Estimates for ideal, clean interfaces

hexagonal BaAg$_{5}$(0001) on hexagonal MnSb(10$\bar{1}$0) was studied in estimated r²SCAN+rVV10, where its W$_{sep}$ equals 1.34 J/m².